Machine-learning estimates, not calculations

According to surrogate HSE06, a beryllium–oxygen defect pair (Beᵢ–Oᵢ) in HfO₂ (Pca2₁) has a binding energy (positive if they attract) (Be_i(+2) + O_i(+1) → Be_i–O_i(+3)) of -0.21 eV. At the ML-HSE06 level, an arsenic–niobium defect pair (As_Si–Nb_Si) in alpha-quartz SiO₂ shows a binding energy (positive if they attract) (As_Si(-1) + Nb_Si(0) → As_Si–Nb_Si(-1)) of 1.12 eV. At the surrogate HSE06 level, In on Mo's site next to W on Mo's site in 2H-MoS2 (P63/mmc) shows a binding energy (positive if they attract) (In_Mo(-1) + W_Mo(0) → In_Mo–W_Mo(-1)) of -0.08 eV. According to surrogate HSE06, a sulfur–fluorine defect pair (S_P–Fᵢ) in zinc-blende InP (F-43m) has a binding energy (positive if they attract) (between neutral defects) of 1.6 eV. At the surrogate HSE06 level, substitutional zinc next to vanadium at an interstitial site in cubic diamond (C) shows a binding energy (positive if they attract) (Zn_C(0) + vanadium_i(+2) → Zn_C–vanadium_i(+2)) of 3.37 eV. At the estimated HSE06 level, an indium–hydrogen defect pair (In_Al–Hᵢ) in alpha-Al₂O₃ shows a binding energy (positive if they attract) (In_Al(0) + H_i(-1) → In_Al–H_i(-1)) of 0.57 eV. At the estimated HSE06 level, a calcium–fluorine defect pair (Ca_Ti–F_O) in anatase TiO₂ (I4₁/amd) shows a binding energy (positive if they attract) (Ca_Ti(+1) + F_O(+1) → Ca_Ti–F_O(+2)) of 0.23 eV. At the ML-HSE06 level, a tellurium–manganese defect pair (Te_Si–Mnᵢ) in c-Si shows a binding energy (positive if they attract) (Te_Si(0) + Mn_i(0) → Te_Si–Mn_i(0)) of 0.8 eV. According to ML-estimated HSE06, a molybdenum–beryllium defect pair (Mo_Si–Beᵢ) in 4H-SiC has a binding energy (positive if they attract) (Mo_Si(-1) + Be_i(0) → Mo_Si–Be_i(-1)) of 1.14 eV. According to ML-HSE06, a chlorine–nitrogen defect pair (Cl_O–N_O) in bixbyite In₂O₃ has a binding energy (positive if they attract) (between neutral defects) of 1.27 eV. At the ML-estimated HSE06 level, a hydrogen–potassium defect pair (Hᵢ–Kᵢ) in diamond-cubic Ge (Fd-3m) shows a binding energy (positive if they attract) (H_i(-1) + K_i(+1) → H_i–K_i(0)) of 0.82 eV. According to surrogate HSE06, a boron–oxygen defect pair (B_Ge–O_Ge) in zinc-blende SiGe (an ordered alloy) has a binding energy (positive if they attract) (B_Ge(-1) + O_Ge(+1) → B_Ge–O_Ge(0)) of 0.36 eV.